## Ga3 N2 Nb6 in #162, neutral vacancy on the nitrogen sublattice, N-rich conditions
ML-DFT (r2SCAN) results
formation energy: 3.05 eV

## Au3 Nb2 in #146, neutral vacancy on the niobium sublattice, Nb-rich conditions
ML-DFT (r2SCAN) results
formation energy: 1.27 eV

## Ag1 Ba1 P1 in #194, neutral vacancy on the silver sublattice, Ag-rich conditions
ML-DFT (r2SCAN) results
formation energy: 0.32 eV

## Al2 Cu2 O3 S1 in #5, neutral vacancy on the copper sublattice, Cu-rich conditions
ML-r2SCAN+rVV10 results
formation energy: 0.03 eV